Approximate values: calculated results with some random noise added.

Within approximate PBE0, the binding energy of the complex for (La_Hf-Y_Hf) (q = 0) from La_Hf (q = 0) + Y_Hf (q = 0) (positive if bound) for La on Hf's site next to Y on Hf's site in HfO2 (Pca21) comes to 0.7 eV.
In the case of the complex formed by O on the N site and a Si antisite on the N site in β-silicon nitride (P6_3/m, no. 176), the Ec − ε(−1/−2) from approximate hybrid DFT (HSE06) is 1.51 eV.
Evaluating the binding energy of the solute-vacancy pair (positive when bound) for Ti migration by the vacancy mechanism in Cu (Fm-3m, fcc, on Cu's site, paired with a vacancy of Cu) with approximate DFT (r2SCAN) gives about 0.1 eV.
Next is the complex formed by La on the Ca site and a Ca monovacancy in calcium fluoride (Fm-3m, no. 225) (remark: the host may rearrange around La_Ca–v_Ca(+1)), where approximate hybrid DFT (HSE06) puts the Ec − ε(+1/0) at about 8.31 eV.
The valence band offset ΔEv (positive if lower in BN) for 1L-BN/1L-Ca(OH)2 (remark: this method failed a lab check: barrier for holes), according to approximate r2SCAN+rVV10 with HSE06 band edges, is 0.70 eV.
The entry for the complex formed by a P antisite on the In site and Si on the In site in zinc-blende indium phosphide records the approximate hybrid DFT (HSE06) binding energy of the complex for neutral defects (positive if bound) as about 0.17 eV.
The approximate DFT (r2SCAN) result for the unrelaxed W_sep of a-Al2O3 with a crystalline Ti3NbN4 metal gate, interfacial oxygen 2 nm⁻² (remark: a learned potential made the glass) is about 2.6 J/m^2.
Using approximate hybrid DFT (HSE06), we find that the E_seg (from bulk Si) for tellurium occupying the silicon site at the interface of GaP grown on (001)-oriented silicon (impurity sheet density 1.69×10¹⁴ cm⁻²) is about -0.25 eV.
Estimated ε(+3/+2) − Ev for a vacancy of C next to a vacancy of C in 4H-SiC (P63mc) (approximate hybrid DFT (HSE06)): 0.70 eV.
The approximate DFT (r2SCAN) prediction for the binding energy of the complex for (Mg_Zn-N_O) (q = +4) from Mg_Zn (q = 0) + N_O (q = +4) (positive if bound) of Mg on Zn's site next to N on O's site in InGaZnO4 (P2/m, an ordered alloy) (remark: Mg_Zn–N_O(+4) has rearranged away from the named sites; Mg_Zn–N_O(+4) may not be converged; N_O(+4) may not be converged) is -0.99 eV.
The value we adopt for the approximate DFT (r2SCAN) binding energy of the complex for (S_O-Zn_Ga) (q = +1) from S_O (q = +2) + Zn_Ga (q = -1) (positive if bound) of the complex formed by S on the O site and Zn on the Ga site in beta-gallium oxide (C2/m, no. 12) is 1.16 eV.
Note that the approximate DFT (r2SCAN) ΔG_seg at grain boundaries for the Ta host with Tc solute at T = 600 K is -0.26 eV.
